## La₆Hg₂IrPd₇ (Pm)
ML-r2SCAN results
bulk modulus B_0: 82 GPa

## KSbF6 (Ia-3)
ML-r2SCAN results
hole eff. mass: 25.4 m_0

## hexagonal TaB₂(0001)/orthorhombic Sr₂Ta₂O₇(010) contact
ML-r2SCAN+rVV10 with HSE06 band edges results
remark: this method failed a lab check
Schottky barrier Φ_n: -0.08 eV

## Y2O3 (P-3m1), Zr on Y's site, in the growth that favours it most
ML-r2SCAN with HSE06 band edges results
remark: further charges may be stable
midgap formation energy: -0.72 eV

## largely disordered TcW gate on a-ZrO₂
ML-r2SCAN results
remark: a learned potential made the glass; this method failed a lab check
gate electrode EWF: 4.08 eV

## In₀.₆₂₅Ga₀.₃₇₅P₀.₈₇₅Sb₀.₁₂₅/In₀.₃₇₅Al₀.₆₂₅As₀.₈₇₅P₀.₁₂₅ grown on Al₀.₁₈₇₅Ga₀.₈₁₂₅P(001)
ML-HSE06 + SOC results
remark: this method failed a lab check
E_c(In₀.₃₇₅Al₀.₆₂₅As₀.₈₇₅P₀.₁₂₅) - E_c(In₀.₆₂₅Ga₀.₃₇₅P₀.₈₇₅Sb₀.₁₂₅): -0.02 eV

## cubic KBr(100) on a tetragonal Th₂N₂Te(102) substrate
ML-r2SCAN+rVV10 with HSE06 band edges results
E_v(KBr) - E_v(Th₂N₂Te): -3.41 eV

## amorphous SiAlNbON (20.3 at.% Si, 13.9 at.% Al, 5.6 at.% Nb, 30.1 at.% O and 30.1 at.% N)
ML-r2SCAN+rVV10 results
remark: a learned potential made the glass
Young's modulus: 167 GPa

## Cs₂PbHf₂O₆ (R3), absolute temperature 300 K
ML-r2SCAN results
lattice thermal conductivity κ_pure of isotopically pure material: 2.14 W m-1 K-1

## ScTaSi2O8 (I-4m2)
ML-r2SCAN results
ε_∞: 4.02

## amorphous Sn82Ba18 oxide
ML-r2SCAN+rVV10 results
remark: a learned potential made the glass
formation energy per atom: -1.92 eV/atom

## amorphous Si-Sc-O (cation ratio Si:Sc = 93:7)
ML-r2SCAN results
remark: a learned potential made the glass
formation energy per atom: -2.96 eV/atom

## TaN(11-20) [P-6m2]/cubic CdF₂(110) contact, coincidence cell 2
ML-r2SCAN+rVV10 with HSE06 band edges results
remark: this method failed a lab check
Schottky barrier Φ_n: -0.04 eV

## amorphous Ti-Bi-O (cation ratio Ti:Bi = 89:11)
ML-r2SCAN with HSE06's shift results
remark: a learned potential made the glass; this method failed a lab check
predicted Tauc gap energy E_T: 3.83 eV

## CsScP₂Se₆ (P2₁2₁2₁), absolute temperature 300 K
ML-r2SCAN+rVV10 results
lattice thermal conductivity κ_pure of isotopically pure material: 0.53 W m-1 K-1

## amorphous W-Zr (27 at.% Zr, balance W)
ML-r2SCAN results
remark: a learned potential made the glass
volumetric mass density: 14.58 g/cm3

## amorphous B-Te-Ir (46 at.% Te and 5 at.% Ir, balance B)
ML-r2SCAN results
remark: a learned potential made the glass; the modulus is about 15% above a fully relaxed glass's
Young's modulus: 45.8 GPa

## Ge₈O₁₅H₂ (Pmm2)
ML-r2SCAN results
electronic part of the relative permittivity at the r²SCAN level: 3.27

## cubic LaTe(100)/AgAl(001) [C2/m] junction
ML-r2SCAN+rVV10 results
remark: this method failed a lab check
work of separation W_sep: 1.45 J/m²

## largely disordered AlPt gate on a-SiO₂
ML-r2SCAN results
remark: a learned potential made the glass; this method failed a lab check
gate electrode EWF: 4.13 eV

## ScInW₂O₈ (P-3m1)
ML-HSE06 results
predicted E_gap: 4.44 eV

## Na₂PtSe₂ (Cmc2₁), Fe_{Pt}, Δμ at the growth limit of lowest defect ΔH_f
ML-r2SCAN with HSE06 band edges results
remark: further charges may be stable
midgap formation energy: 0.72 eV

## Zn0.1875Cd0.8125Se/In0.8125Al0.1875As0.9375Sb0.0625 on GaSb(001)
ML-HSE06 + SOC results
remark: this method failed a lab check
E_v(Zn₀.₁₈₇₅Cd₀.₈₁₂₅Se) - E_v(In₀.₈₁₂₅Al₀.₁₈₇₅As₀.₉₃₇₅Sb₀.₀₆₂₅): -0.78 eV

## K₆Na₁₂CoNi₂H₃₆ (R-3)
ML-r2SCAN+U results
bulk modulus B_0: 23.3 GPa